Properties predicted by machine learning.

formula	space group	method	result
Sc3BiO6	P-1	ML-r²SCAN	high-frequency dielectric constant ε∞ (r2SCAN) 4.69
Fr3H18N9Y2	Cm, #8	ML-HSE	high-frequency dielectric constant 2.89
Bi2Cs3In	Pc, #7	ML-r²SCAN	high-frequency dielectric constant ε∞ (r2SCAN) 7.75
Ca2GaN4Nb	I-4, #82	ML-r²SCAN	high-frequency dielectric constant ε∞ (r2SCAN) 5.61